Machine-learning estimates for known or invented materials (not calculations)

With ML-r²SCAN, we obtain for Ir4FB4 (space group P-1) a longitudinal sound speed of 4.42 km/s. Calculations on tetragonal RuCu4S4 (space group I-42m, tetragonal) with ML-r2SCAN+rVV10 yield a longitudinal sound speed of 5.05 km/s. With ML-r²SCAN, we obtain for tetragonal RhNi4Mn5 (space group P4/mmm, tetragonal) a longitudinal sound speed of 5.77 km/s. Calculations on cubic Cu7ZnAl19Ti2 (space group Fd-3m, cubic) with ML-r²SCAN yield a longitudinal sound speed of 6.91 km/s. With ML-r²SCAN, we obtain for hexagonal Al11NiLaO19 (space group P63mc, hexagonal) a longitudinal sound speed of 9.23 km/s. Calculations on monoclinic TmYGeS4 (space group P21, monoclinic) with ML-r2SCAN+rVV10 yield a longitudinal sound speed of 4.59 km/s. Calculations on orthorhombic Lu2O6S (space group F222, orthorhombic) with ML-r2SCAN+rVV10 yield a longitudinal sound speed of 5.35 km/s. Calculations on hexagonal Au4Ni3Co2Hf6 (space group P-6, hexagonal) with ML-r²SCAN yield a longitudinal sound speed of 4.13 km/s. Calculations on hexagonal CdSrGe (space group P63/mmc, hexagonal) with ML-r²SCAN yield a longitudinal sound speed of 3.94 km/s. Calculations on monoclinic Ni10Co5LaSr2Ge6 (space group Pm, monoclinic) with ML-r²SCAN yield a longitudinal sound speed of 4.78 km/s. With ML-r²SCAN, we obtain for orthorhombic SnCu2P (space group Pmmn, orthorhombic) a longitudinal sound speed of 4.64 km/s. Calculations on Rh2MoSi (space group P4/mmm) with ML-r²SCAN yield a longitudinal sound speed of 6.81 km/s. With ML-r2SCAN+rVV10, we obtain for rhombohedral Sr8As2Te5 (space group R-3m, rhombohedral) a longitudinal sound speed of 3.77 km/s. Calculations on tetragonal Pd4RhPr (space group I4/mcm, tetragonal) with ML-r²SCAN yield a longitudinal sound speed of 4.53 km/s. With ML-r2SCAN+rVV10, we obtain for MgZn2S3 (space group Imm2) a longitudinal sound speed of 5.66 km/s. With ML-r2SCAN+rVV10, we obtain for monoclinic C3H8SnNO7P (space group P21, monoclinic) a longitudinal sound speed of 4.17 km/s.